# Properties predicted by machine learning (not calculations)

| crystal | space group | system | functional | remark | result |
|---|---|---|---|---|---|
| Ba2Sr3CaS6 | C2/m | - | ML-r²SCAN+rVV10 | - | modulus of elasticity in shear 32.5 GPa |
| Al4GaP5 | Imm2 | P-on-Ga antisite defect | ML-r²SCAN with HSE06 band edges | further charges may be stable | donor level (+1/0) above Ev 1.50 eV |
| Ga7RhLa2(001) slab | P-4m2 | - | ML-RPBE | - | ΔE_ads(CO) at the RPBE level -0.79 eV |
| Li3KSiO4 | I4_1/a | native O interstitial | ML-HSE06 | further charges may be stable | acceptor ionization energy (0/-1) 3.39 eV |
| SrGeB2O6 | R-3 | - | ML-HSE06 | - | predicted Eg 6.55 eV |
| NiCd2V2MgO9 | C2/c | - | ML-r²SCAN+U | - | incompressibility 118 GPa |
| AuGeP | C2 | P vacancy, growth conditions giving the lowest defect formation energy | ML-r²SCAN with HSE06 band edges | further charges may be stable | defect formation energy with EF halfway between the VBM and CBM 1.93 eV |
| Ca5GeP2 | Cmce | Ge vacancy | ML-r²SCAN with HSE06 band edges | further charges may be stable | acceptor ionization energy (0/-1) 1.01 eV |